# Neural-network predictions

## non-crystalline Zr-P-Mg-O (cation ratio Zr:P:Mg = 51:32:17)
ML-r2SCAN+rVV10 results
remark: a learned potential made the glass
energy of formation from the elements: -3.20 eV/atom

## Lu2Si2O7 [Cmcm]
ML-r2SCAN meta-GGA results
static dielectric constant: 9.1

## C15H8F3NO2 [Cc]
ML-HSE06 hybrid DFT results
predicted band gap: 3.48 eV

## Al2BiSe [Pnnm]
ML-HSE06 hybrid DFT results
predicted band gap: 0.17 eV

## Na2TiF6 [R3]
ML-r2SCAN meta-GGA results
ε∞ (r2SCAN): 2.05

## interface of Al0.875Ga0.125P0.6875Sb0.3125 with AlAs1−xPx (x = 0.9375), pseudomorphic on GaP(110)
ML-HSE06 + SOC results
remark: this method failed a lab check
electron barrier from the first layer into the second layer: 0.23 eV

## ZrRh4Zn2Si [P4/mmm]
ML-r2SCAN meta-GGA results
E_form: -0.79 eV/atom

## SmHo2Co3Ge9 [P-62c]
ML-HSE06 hybrid DFT results
remark: 4f levels left out
predicted band gap: 0.00 eV

## NiGe(BO3)2 [R-3]
ML-HSE06 hybrid DFT results
high-frequency relative permittivity: 3.44

## PdIn/AlGaSb2 (110) stack
ML-r2SCAN meta-GGA results
specific interface energy γi: 0.48 J m-2

## interface of KSbO3 with LaScxLu1−xO3 (x = 0.25), pseudomorphic on NdGaO3(001)
an ML model of a dielectric-dependent hybrid + SOC results
remark: this method failed a lab check
electron barrier from the first layer into the second layer: 3.95 eV

## Zn [P63/mmc], dilute Sb solute
ML-r2SCAN meta-GGA results
solution enthalpy referenced to the pure solute element: 0.98 eV

## Mg3V2O8 [C2]
ML-r2SCAN meta-GGA results
G-modulus: 54 GPa

## Hf2Ca4Bi2MgSiO6 [Cmcm]
ML-r2SCAN meta-GGA results
predicted band gap: 0.30 eV

## GaAlO3 [Pna21], F atom occupying an O lattice site
ML-HSE06 hybrid DFT results
remark: further charges may be stable
transition level ε(0/+) measured from the VBM: 5.29 eV

## glassy SiTiOx (Si:Ti = 63:37)
ML-r2SCAN meta-GGA results
remark: a learned potential made the glass
predicted bandgap with tail states: 3.38 eV

## Ba6RhAs2S3 [C2/m]
ML-r2SCAN+rVV10 results
hole mass: 4.3 m₀

## PdCrSe3 [P21/c], (10-2) facet
ML-r2SCAN+rVV10 results
WF: 5.43 eV

## TiSe/c-BN (001) stack
ML-r2SCAN with HSE06 band edges results
remark: this method failed a lab check
n-type Schottky barrier height: 3.25 eV

## MnPt15Sb8P8 [C2]
ML-r2SCAN+rVV10 results
E_form: -0.51 eV/atom

## 1L GaS contacted by ZrSiS
ML-r2SCAN+rVV10 with HSE06 band edges results
remark: this method failed a lab check
n-type Schottky barrier height: 1.28 eV

## Sc2Nb3V4 [Pnma], (010) facet
ML-r2SCAN meta-GGA results
specific surface energy: 1.83 J m-2

## Ca2V3S8 [C2/m], neutral vanadium vacancy, V-rich
ML-r2SCAN+U results
defect formation energy: 3.99 eV

## NaTa0.5Sb0.5O3/NaSbO3 on Ca0.5Pb0.5Zr0.5Ge0.5O3(001)
an ML model of a dielectric-dependent hybrid + SOC results
remark: this method failed a lab check
electron barrier from the first layer into the second layer: -2.16 eV